Machine-learning estimates, not calculations

Formula	Theory	Work per unit area to separate the interface into two free surfaces [J m⁻²]
orthorhombic PtGe2 (110) deposited on fcc Ac (100)	ML-predicted r2SCAN+rVV10	2.63